Approximate values: calculated results with some random noise added.

Checked the approximate r2SCAN (VASP, on a learned potential's structure, coarse mesh) segregation energy per defect for a (11-23) grain boundary in Ru with O in hole 1 and got about -1.68 eV.
Our approximate PBE0 estimate of the association energy for (Al_{Hf}–Y_{Hf})[2-] formed from Al_{Hf}[-] + Y_{Hf}[-] (isolated defects minus complex) for an Al-on-Hf substitution adjacent to an Y-on-Hf substitution in HfO₂ (hafnium oxide) (Pca2₁, no. 29) is about 0.1 eV.
For F on O's site next to N on O's site in hexagonal La2O3 (P-3m1) (remark: the host may rearrange around F_O–N_O(+6); F_O–N_O(+6) may not be converged; the host may rearrange around F_O–N_O(+5); F_O–N_O(+5) may not be converged), the approximate DFT-HSE06 (6+/5+) defect level below the bottom of the conduction band is 3.94 eV.
We report the approximate r2SCAN+rVV10 with HSE06 band edges Ec − EF at the interface for the Er(0001) (P6₃/mmc)/ScN(100) (Fm-3m) interface (remark: this method failed a lab check: a barrier's change between two metals on one substrate; 4f levels left out) as -0.16 eV.
The approximate DFT-r2SCAN result for the work per unit area to separate the interface without relaxation of a largely disordered Al₃Ir gate electrode on a-Al₂O₃, with 7 O/nm² at the interface (remark: a learned potential made the glass) is 2.4 J/m2.
The approximate DFT-r2SCAN result for the minimum energy found with respect to the nearest pair for charge -2 and defect–defect distance 4.71 Å of B at a substitutional site adjacent to B at a substitutional site in Ge (germanium) is about -0.46 eV.
The energy at the top of the highest solute-atom jump that approximate DFT-r2SCAN assigns to vacancy-mediated Cl diffusion on the O sublattice in monoclinic zirconia (P2₁/c, no. 14, q = +3) is 2.24 eV.
System: the In₀.₂₅Ga₀.₇₅N-on-GaN(0001) heterointerface; functional: approximate DFT-r2SCAN; ΔEv (In₀.₂₅Ga₀.₇₅N relative to GaN): about 0.2 eV.
The entry for O in place of N at the interface of In0.25Ga0.75N on GaN(0001) (2.85×10¹⁴ per cm²) records the approximate DFT-HSE06 E_rel (N site, In₀.₂₅Ga₀.₇₅N interior, main interface site = 0) as -0.1 eV.
Property: Eb (solute–vacancy, positive = attractive); system: Pd migration by the vacancy mechanism in Ag (Fm-3m, fcc, on Ag's site, paired with a vacancy of Ag); approximate DFT-r2SCAN value: 0.09 eV.
For a Be-on-Ga substitution adjacent to a N-on-O substitution in monoclinic gallium oxide (remark: Be_Ga–N_O(+2) has rearranged away from the named sites; the host may rearrange around Be_Ga–N_O(+2); Be_Ga–N_O(+1) is lower with its parts further apart), we find the approximate DFT-HSE06 (2+/+) defect level below the bottom of the conduction band to be 2.82 eV.
